Estimated by a model fitted to DFT

{"compound": "α-Al2O3", "space_group": "R-3c", "system": "Nb on Al's site next to interstitial Li", "method": "ML-predicted DFT-HSE06", "complex binding energy (energy cost of separating the pair) for Nb_Al[1−] + Li_i[1−] ⇌ (Nb_Al-Li_i)[2−] [eV]": 1.61}
{"compound": "zinc-blende CdTe", "space_group": "F-43m", "system": "F on Te's site next to I on Te's site", "method": "ML-predicted DFT-HSE06", "complex binding energy (energy cost of separating the pair) for neutral defects [eV]": 0.72}
{"compound": "A-type La2O3", "system": "As_O–F_O", "method": "ML-estimated DFT-HSE06", "complex binding energy (energy cost of separating the pair) for neutral defects [eV]": 2.74}
{"compound": "cubic CeO2", "system": "P replacing O next to interstitial vanadium", "method": "surrogate DFT-HSE06", "complex binding energy (energy cost of separating the pair) for neutral defects [eV]": 2.02}
{"compound": "3C-SiC", "space_group": "F-43m", "system": "Nb diffusing interstitially, charge state +4", "method": "ML-estimated DFT-r2SCAN", "migration barrier [eV]": 2.58}
{"compound": "InGaZnO4", "space_group": "P2/m", "system": "Li on Ga's site next to W on Zn's site, an ordered alloy", "method": "ML-predicted DFT-HSE06", "complex binding energy (energy cost of separating the pair) for Li_Ga[2−] + W_Zn[4+] ⇌ (Li_Ga-W_Zn)[2+] [eV]": 2.84}
{"compound": "rutile TiO2", "space_group": "P42/mnm", "system": "vacancy of Ti next to interstitial Ni", "method": "ML-estimated DFT-HSE06", "remark": "shallow levels aren't counted", "(2−/2+) CTL above the VBM [eV]": 0.95}
{"compound": "GeO2", "space_group": "P42/mnm", "system": "Sb migration by the interstitial mechanism, rutile, charge +5", "method": "ML-predicted DFT-r2SCAN", "migration barrier [eV]": 1.96}
{"compound": "ZrSiO4", "space_group": "I4_1/amd", "system": "Cd_Zr–Vac_Si", "method": "ML-DFT-HSE06", "remark": "shallow levels aren't counted", "(1−/0) CTL above the VBM [eV]": 1.24}
{"compound": "tetragonal SrTiO3", "space_group": "I4/mcm", "system": "La_Ti–Si_Ti", "method": "ML-DFT-HSE06", "remark": "shallow levels aren't counted", "(0/1+) CTL above the VBM [eV]": 0.67}
{"compound": "zinc-blende ZnTe", "space_group": "F-43m", "system": "Hf diffusing interstitially, charge state +1", "method": "estimated DFT-HSE06", "migration barrier [eV]": 1.68}
{"compound": "hafnon (HfSiO4)", "system": "N_O–Cu_i", "method": "ML-DFT-HSE06", "complex binding energy (energy cost of separating the pair) for neutral defects [eV]": 4.83}
{"compound": "ordered ferroelectric HfZrO4", "space_group": "Pc", "system": "Cr diffusing interstitially, charge state 0", "method": "ML-predicted DFT-r2SCAN", "migration barrier [eV]": 1.7}
{"compound": "rhombohedral LaAlO3", "space_group": "R-3c", "system": "W on La's site next to Y on La's site", "method": "ML-DFT-HSE06", "remark": "shallow levels aren't counted", "(1−/0) CTL below the CBM [eV]": 0.57}
{"compound": "m-HfO2", "system": "N_O–N_O", "method": "surrogate DFT-HSE06", "complex binding energy (energy cost of separating the pair) for N_O[2+] + N_O[4+] ⇌ (N_O-N_O)[6+] [eV]": 1.37}
{"compound": "cubic BAs", "space_group": "F-43m", "system": "Ta_B–Vac_B", "method": "estimated DFT-HSE06", "complex binding energy (energy cost of separating the pair) for Ta_B[0] + Vac_B[2−] ⇌ (Ta_B-Vac_B)[2−] [eV]": 1.84}
{"compound": "wurtzite AlN", "space_group": "P6_3mc", "system": "Si_Al–Mn_i", "method": "estimated DFT-HSE06", "remark": "shallow levels aren't counted", "(0/1+) CTL above the VBM [eV]": 4.81}
{"compound": "bulk 2H-WS2", "space_group": "P6_3/mmc", "system": "Sn diffusing interstitially, charge state 0", "method": "ML-estimated DFT-HSE06", "migration barrier [eV]": 1.29}
{"compound": "Si3N4", "space_group": "P63/m", "system": "Zn migration by the interstitial mechanism, β-phase, charge 0", "method": "surrogate DFT-r2SCAN", "migration barrier [eV]": 0.12}
{"compound": "bixbyite In2O3", "system": "N_O–Ni_i", "method": "ML-estimated DFT-HSE06", "complex binding energy (energy cost of separating the pair) for neutral defects [eV]": 1.54}
{"compound": "wurtzite GaN", "system": "Vac_Ga–Li_i", "method": "ML-DFT-HSE06", "remark": "shallow levels aren't counted", "(0/1+) CTL above the VBM [eV]": 0.67}
{"compound": "zinc-blende InP", "system": "Ga_P–Se_P", "method": "ML-DFT-HSE06", "complex binding energy (energy cost of separating the pair) for Ga_P[1−] + Se_P[1+] ⇌ (Ga_P-Se_P)[0] [eV]": 0.34}
{"compound": "zinc-blende GaAs", "space_group": "F-43m", "system": "Na_Ga–C_i", "method": "ML-predicted DFT-HSE06", "complex binding energy (energy cost of separating the pair) for Na_Ga[1−] + C_i[0] ⇌ (Na_Ga-C_i)[1−] [eV]": 1.13}
{"compound": "zinc-blende ZnSe", "system": "S_Se–N_i", "method": "ML-estimated DFT-HSE06", "complex binding energy (energy cost of separating the pair) for S_Se[0] + N_i[0] ⇌ (S_Se-N_i)[0] [eV]": 0.29}
{"compound": "alpha-quartz SiO2", "space_group": "P3_221", "system": "Cr_i–F_i", "method": "estimated DFT-HSE06", "complex binding energy (energy cost of separating the pair) for Cr_i[0] + F_i[1−] ⇌ (Cr_i-F_i)[1−] [eV]": 0.49}
{"compound": "tetragonal ZrO2", "space_group": "P4_2/nmc", "system": "Se diffusing interstitially, charge state +6", "method": "ML-predicted DFT-HSE06", "migration barrier [eV]": 2.83}
{"compound": "Si-I", "system": "Zn_Si–Cl_i", "method": "surrogate DFT-HSE06", "remark": "shallow levels aren't counted", "(1−/0) CTL below the CBM [eV]": 0.66}
{"compound": "wurtzite BeO", "space_group": "P6_3mc", "system": "vacancy-assisted diffusion of substitutional W on Be sites, charge state 0", "method": "estimated DFT-HSE06", "migration barrier [eV]": 2.74}
{"compound": "BN", "space_group": "F-43m", "system": "Ta_B–Vac_N", "method": "surrogate DFT-HSE06", "remark": "shallow levels aren't counted", "(2−/1−) CTL below the CBM [eV]": 0.27}
{"compound": "β-Ga2O3", "system": "Vac_O–Ga_i", "method": "ML-DFT-HSE06", "remark": "shallow levels aren't counted", "(1+/3+) CTL above the VBM [eV]": 3.56}
{"compound": "Y3Al5O12", "space_group": "Ia-3d", "system": "Ga migration by the interstitial mechanism, garnet, charge +3", "method": "estimated DFT-r2SCAN", "migration barrier [eV]": 0.87}
{"compound": "diamond-cubic C", "space_group": "Fd-3m", "system": "vacancy-assisted diffusion of substitutional vanadium on C sites, charge state -1", "method": "surrogate DFT-r2SCAN", "migration barrier [eV]": 7.45}